Machine-learning estimates, not calculations

I41/amd YSi2(001) on P63/mmc MnAs(10-10) / surrogate r²SCAN+rVV10 / ideal work of separation: 1.6 J m-2